ML estimates for real and hypothetical materials

CoSc3C2Te2 in P3m1 by ML-r2SCAN meta-GGA → elastic modulus c<sub>13</sub> 58 GPa
Zr<sub>3</sub>Mg<sub>2</sub>Si<sub>3</sub> in P4mm by ML-r2SCAN meta-GGA → elastic modulus c<sub>13</sub> 58 GPa
Ca6Y9TiCu2Pt7 in P4mm by ML-r2SCAN meta-GGA → elastic modulus c<sub>13</sub> 45 GPa
Ba4Pt3Pd2 in P-6m2 by ML-r2SCAN meta-GGA → elastic modulus c<sub>13</sub> 35 GPa
PrCoGe in P4/nmm by ML-r2SCAN meta-GGA → elastic modulus c<sub>13</sub> 49 GPa
Pd<sub>2</sub>AgPt<sub>9</sub> in P4/mmm by ML-r2SCAN meta-GGA → elastic modulus c<sub>13</sub> 203 GPa
Sr<sub>2</sub>LaMn in R3m by ML-r2SCAN+rVV10 → elastic modulus c<sub>13</sub> 8 GPa
molybdenum ferrite (Fe<sub>2</sub>MoO<sub>4</sub>) in P4<sub>1</sub>22 by ML-r2SCAN+U → elastic modulus c<sub>13</sub> 150 GPa
Mg<sub>5</sub>Bi<sub>2</sub>Te<sub>3</sub>Se<sub>5</sub> in Imma by ML-r2SCAN+rVV10 → elastic modulus c<sub>13</sub> 32 GPa
Cr<sub>3</sub>Fe<sub>2</sub>NiIr<sub>15</sub> in P4mm by ML-r2SCAN meta-GGA → elastic modulus c<sub>13</sub> 206 GPa
Co<sub>3</sub>Cr(AsO<sub>4</sub>)<sub>4</sub> in Pm by ML-r2SCAN+U → elastic modulus c<sub>13</sub> 42 GPa
K<sub>2</sub>Mn<sub>3</sub>(HPO<sub>3</sub>)<sub>4</sub> in R-3m by ML-r2SCAN+U → elastic modulus c<sub>13</sub> 38 GPa
FeGe<sub>9</sub>SbW<sub>3</sub>O<sub>22</sub> in Pnna by ML-r2SCAN meta-GGA → elastic modulus c<sub>13</sub> 24 GPa
CaB9C in R-3m by ML-r2SCAN meta-GGA → elastic modulus c<sub>13</sub> 59 GPa
La<sub>2</sub>IrAuC in P4/mmm by ML-r2SCAN meta-GGA → elastic modulus c<sub>13</sub> 51 GPa
As4Cu(SO4)2(OH)6 in P-1 by ML-r2SCAN meta-GGA → elastic modulus c<sub>13</sub> 17 GPa
Ac2BiIrO8 in Cmcm by ML-r2SCAN meta-GGA → elastic modulus c<sub>13</sub> 94 GPa
TbZn2 in Imma by ML-r2SCAN meta-GGA → elastic modulus c<sub>13</sub> 50 GPa
ScMoAl in Imma by ML-r2SCAN meta-GGA → elastic modulus c<sub>13</sub> 92 GPa
Ca<sub>3</sub>Al<sub>2</sub>P<sub>4</sub> in Pnnm by ML-r2SCAN meta-GGA → elastic modulus c<sub>13</sub> 34 GPa
KTlC<sub>3</sub>O<sub>2</sub> in P2<sub>1</sub>/c by ML-r2SCAN meta-GGA → elastic modulus c<sub>13</sub> 16 GPa
ZnSnSbP in R3m by ML-r2SCAN+rVV10 → elastic modulus c<sub>13</sub> 31 GPa
LiHf<sub>2</sub>AgBi<sub>2</sub>S<sub>8</sub> in Imma by ML-r2SCAN+rVV10 → elastic modulus c<sub>13</sub> 48 GPa
hexagonal Laves phase ScRu<sub>2</sub> by ML-r2SCAN meta-GGA → elastic modulus c<sub>13</sub> 159 GPa
AgZn<sub>8</sub> in C2/m by ML-r2SCAN meta-GGA → elastic modulus c<sub>13</sub> 68 GPa
PrFe<sub>2</sub>Zn<sub>2</sub> in I4/mmm by ML-r2SCAN meta-GGA → elastic modulus c<sub>13</sub> 71 GPa
RaP<sub>2</sub>O<sub>6</sub> in R32 by ML-r2SCAN meta-GGA → elastic modulus c<sub>13</sub> 25 GPa
YWO<sub>4</sub>Cl in C2/m by ML-r2SCAN meta-GGA → elastic modulus c<sub>13</sub> 58 GPa
Ba<sub>4</sub>LiBe<sub>6</sub>Ga<sub>2</sub>Au<sub>2</sub> in Amm2 by ML-r2SCAN meta-GGA → elastic modulus c<sub>13</sub> 20 GPa
Ba<sub>3</sub>HgSb<sub>7</sub>As in P-6m2 by ML-r2SCAN+rVV10 → elastic modulus c<sub>13</sub> 25 GPa
Ca<sub>2</sub>La<sub>3</sub>Sb<sub>2</sub> in C2/m by ML-r2SCAN meta-GGA → elastic modulus c<sub>13</sub> 22 GPa
EuMn<sub>2</sub>Sb<sub>2</sub>N in Pm by ML-r2SCAN meta-GGA → elastic modulus c<sub>13</sub> 26 GPa